RbPTeS2 (space group Immm) by ML-r²SCAN+rVV10 -> frequency of the uppermost LO branch as q → 0 642 1/cm
Ag2F4Zn (space group Pbam, no. 55) by ML-r²SCAN+U -> frequency of the uppermost LO branch as q → 0 438 1/cm
FeH19RuC17O3 (space group Pmn21) by ML-r²SCAN -> frequency of the uppermost LO branch as q → 0 3256 1/cm
monoclinic potassium hexachlorotellurate(IV) by ML-r²SCAN+rVV10 -> frequency of the uppermost LO branch as q → 0 307 1/cm
AlO6RhZn3 (space group R3m, no. 160) by ML-r²SCAN -> frequency of the uppermost LO branch as q → 0 729 1/cm
CaLi2Pa2S8Sr (space group P21, no. 4) by ML-r²SCAN+rVV10 -> frequency of the uppermost LO branch as q → 0 412 1/cm
tetrafluorogermane (space group Fdd2, no. 43) by ML-r²SCAN -> frequency of the uppermost LO branch as q → 0 810 1/cm
RbP4N7 (space group P213) by ML-r²SCAN -> frequency of the uppermost LO branch as q → 0 1339 1/cm
Ca5GeIrO7Pt (space group P-3, no. 147) by ML-r²SCAN -> frequency of the uppermost LO branch as q → 0 690 1/cm
SrGa2ZnSe5 (space group I4/mcm) by ML-r²SCAN -> frequency of the uppermost LO branch as q → 0 303 1/cm
Mn3Se4O10Cl2 (space group C2/m) by ML-r²SCAN+U -> frequency of the uppermost LO branch as q → 0 880 1/cm
Ge3LaNa3Nd2O12 (space group P1, no. 1) by ML-r²SCAN -> frequency of the uppermost LO branch as q → 0 849 1/cm